A fitted model's guesses for possibly hypothetical materials (not first-principles results)

an ML model of a dielectric-dependent hybrid with spin–orbit coupling run on interface of KTaxSb1−xO3 (x = 0.75) with PbHfxTi1−xO3 (x = 0.5) on a (001) K0.5Ag0.5TaO3 substrate (remark: this method failed a lab check) finished: band offset CBM(second layer) − CBM(first layer) = 0.4 eV
an ML model of a dielectric-dependent hybrid with spin–orbit coupling run on β-Al0.75Ga1.25O3/β-AlGaO3 on β-Al0.75In0.25GaO3(001) (remark: this method failed a lab check) finished: band offset CBM(second layer) − CBM(first layer) = 0.3 eV
an ML model of a dielectric-dependent hybrid with spin–orbit coupling run on β-In0.25Ga1.75O3/β-Al0.75In0.5Ga0.75O3 on β-Al0.75Ga1.25O3(010) (remark: this method failed a lab check) finished: band offset CBM(second layer) − CBM(first layer) = 0.2 eV
an ML model of a dielectric-dependent hybrid with spin–orbit coupling run on β-Ga2O3/β-Al0.5In0.5GaO3 on β-Al0.75Ga1.25O3(010) (remark: this method failed a lab check) finished: band offset CBM(second layer) − CBM(first layer) = -0.2 eV
an ML model of a dielectric-dependent hybrid with spin–orbit coupling run on LaAl0.25In0.75O3/Ba0.5Ca0.5HfO3 on K0.5Ag0.5NbO3(001) (remark: this method failed a lab check) finished: band offset CBM(second layer) − CBM(first layer) = -0.1 eV
an ML model of a dielectric-dependent hybrid with spin–orbit coupling run on K0.5Na0.5NbO3/CaHfO3 on BaTiO3(001) (remark: this method failed a lab check) finished: band offset CBM(second layer) − CBM(first layer) = 3.3 eV
an ML model of a dielectric-dependent hybrid with spin–orbit coupling run on interface of YxBi1−xScO3 (x = 0.5) with barium zirconate on a (001) PbSnO3 substrate (remark: this method failed a lab check) finished: band offset CBM(second layer) − CBM(first layer) = 0.0 eV
an ML model of a dielectric-dependent hybrid with spin–orbit coupling run on interface of SrZrxSn1−xO3 (x = 0.25) with BaxPb1−xTiO3 (x = 0.5) on a (001) Ba0.5Ca0.5TiO3 substrate (remark: this method failed a lab check) finished: band offset CBM(second layer) − CBM(first layer) = -1.6 eV
an ML model of a dielectric-dependent hybrid with spin–orbit coupling run on interface of Ba0.5Pb0.5Ti0.5Ge0.5O3 with lanthanum lutetium oxide on a (001) SrTiO3 substrate (remark: this method failed a lab check) finished: band offset CBM(second layer) − CBM(first layer) = 2.8 eV
an ML model of a dielectric-dependent hybrid with spin–orbit coupling run on SrZrO3/KTaO3 on LaAl0.75Lu0.25O3(001) (remark: this method failed a lab check) finished: band offset CBM(second layer) − CBM(first layer) = -1.9 eV
an ML model of a dielectric-dependent hybrid with spin–orbit coupling run on interface of β-AlGaO3 with β-Al0.25In0.5Ga1.25O3 on a (001) β-Ga2O3 substrate (remark: this method failed a lab check) finished: band offset CBM(second layer) − CBM(first layer) = -1.1 eV
an ML model of a dielectric-dependent hybrid with spin–orbit coupling run on interface of SrZrxSn1−xO3 (x = 0.75) with KNbxSb1−xO3 (x = 0.5) on a (001) CaZrO3 substrate (remark: this method failed a lab check) finished: band offset CBM(second layer) − CBM(first layer) = -1.8 eV
an ML model of a dielectric-dependent hybrid with spin–orbit coupling run on interface of Sr0.5Ca0.5Zr0.5Ti0.5O3 with silver tantalate on a (001) PbSnO3 substrate (remark: this method failed a lab check) finished: band offset CBM(second layer) − CBM(first layer) = -0.5 eV
an ML model of a dielectric-dependent hybrid with spin–orbit coupling run on interface of lanthanum scandate with La0.5Y0.5Sc0.75In0.25O3 on a (001) Ba0.5Pb0.5TiO3 substrate (remark: this method failed a lab check) finished: band offset CBM(second layer) − CBM(first layer) = 0.3 eV
an ML model of a dielectric-dependent hybrid with spin–orbit coupling run on interface of KTaxSb1−xO3 (x = 0.5) with NaTaxSb1−xO3 (x = 0.25) on a (001) SrTiO3 substrate (remark: this method failed a lab check) finished: band offset CBM(second layer) − CBM(first layer) = -1.2 eV
an ML model of a dielectric-dependent hybrid with spin–orbit coupling run on interface of sodium antimonate with KTaxNb1−xO3 (x = 0.5) on a (001) Na0.5Ag0.5NbO3 substrate (remark: this method failed a lab check) finished: band offset CBM(second layer) − CBM(first layer) = 0.7 eV
an ML model of a dielectric-dependent hybrid with spin–orbit coupling run on interface of YxBi1−xScO3 (x = 0.5) with Ba0.5Ca0.5Zr0.25Hf0.75O3 on a (001) PbSnO3 substrate (remark: this method failed a lab check) finished: band offset CBM(second layer) − CBM(first layer) = 0.5 eV
an ML model of a dielectric-dependent hybrid with spin–orbit coupling run on interface of barium zirconate with BaxPb1−xTiO3 (x = 0.5) on a (001) LaAl0.5Y0.5O3 substrate (remark: this method failed a lab check) finished: band offset CBM(second layer) − CBM(first layer) = -1.5 eV
an ML model of a dielectric-dependent hybrid with spin–orbit coupling run on interface of β-(AlxGa1−x)2O3 (x = 0.625) with β-(AlxGa1−x)2O3 (x = 0.25) on a (001) β-Al1.25In0.25Ga0.5O3 substrate (remark: this method failed a lab check) finished: band offset CBM(second layer) − CBM(first layer) = -0.8 eV
an ML model of a dielectric-dependent hybrid with spin–orbit coupling run on interface of CaZrxTi1−xO3 (x = 0.25) with lanthanum aluminate on a (001) K0.5Na0.5Ta0.75Nb0.25O3 substrate (remark: this method failed a lab check) finished: band offset CBM(second layer) − CBM(first layer) = 1.4 eV
an ML model of a dielectric-dependent hybrid with spin–orbit coupling run on PbHf0.25Ti0.75O3/PbTiO3 on SrZr0.25Hf0.75O3(001) (remark: this method failed a lab check) finished: band offset CBM(second layer) − CBM(first layer) = 0.0 eV
an ML model of a dielectric-dependent hybrid with spin–orbit coupling run on interface of lead metastannate with bismuth indate on a (001) LaInO3 substrate (remark: this method failed a lab check) finished: band offset CBM(second layer) − CBM(first layer) = 0.6 eV
an ML model of a dielectric-dependent hybrid with spin–orbit coupling run on interface of BiGaO3 with barium stannate on a (001) SrHf0.75Ti0.25O3 substrate (remark: this method failed a lab check) finished: band offset CBM(second layer) − CBM(first layer) = -0.9 eV
an ML model of a dielectric-dependent hybrid with spin–orbit coupling run on interface of KTaxNb1−xO3 (x = 0.75) with lead titanate on a (001) Ba0.5Ca0.5ZrO3 substrate (remark: this method failed a lab check) finished: band offset CBM(second layer) − CBM(first layer) = -0.1 eV
an ML model of a dielectric-dependent hybrid with spin–orbit coupling run on interface of KTaxSb1−xO3 (x = 0.5) with YxBi1−xScO3 (x = 0.5) on a (001) K0.5Ag0.5TaO3 substrate (remark: this method failed a lab check) finished: band offset CBM(second layer) − CBM(first layer) = 0.4 eV
an ML model of a dielectric-dependent hybrid with spin–orbit coupling run on interface of SrxPb1−xSnO3 (x = 0.5) with calcium zirconate on a (001) AgSbO3 substrate (remark: this method failed a lab check) finished: band offset CBM(second layer) − CBM(first layer) = 1.8 eV
an ML model of a dielectric-dependent hybrid with spin–orbit coupling run on interface of β-AlxIn1−xGaO3 (x = 0.75) with β-(AlxGa1−x)2O3 (x = 0.75) on a (010) β-Ga2O3 substrate (remark: this method failed a lab check) finished: band offset CBM(second layer) − CBM(first layer) = 1.0 eV
an ML model of a dielectric-dependent hybrid with spin–orbit coupling run on interface of β-(AlxGa1−x)2O3 (x = 0.625) with β-Al1.5In0.25Ga0.25O3 on a (001) β-Ga2O3 substrate (remark: this method failed a lab check) finished: band offset CBM(second layer) − CBM(first layer) = -0.2 eV
an ML model of a dielectric-dependent hybrid with spin–orbit coupling run on interface of β-(AlxGa1−x)2O3 (x = 0.125) with β-Ga2O3 on a (001) β-Al1.25In0.25Ga0.5O3 substrate (remark: this method failed a lab check) finished: band offset CBM(second layer) − CBM(first layer) = -0.2 eV
an ML model of a dielectric-dependent hybrid with spin–orbit coupling run on β-Al0.75Ga1.25O3/β-Al0.5In0.25Ga1.25O3 on β-Al0.75Ga1.25O3(010) (remark: this method failed a lab check) finished: band offset CBM(second layer) − CBM(first layer) = -0.6 eV
an ML model of a dielectric-dependent hybrid with spin–orbit coupling run on interface of potassium tantalate with SrHfxTi1−xO3 (x = 0.25) on a (001) KNbO3 substrate (remark: this method failed a lab check) finished: band offset CBM(second layer) − CBM(first layer) = 0.1 eV
an ML model of a dielectric-dependent hybrid with spin–orbit coupling run on interface of KTaxNb1−xO3 (x = 0.25) with silver niobate on a (001) KTaO3 substrate (remark: this method failed a lab check) finished: band offset CBM(second layer) − CBM(first layer) = -0.1 eV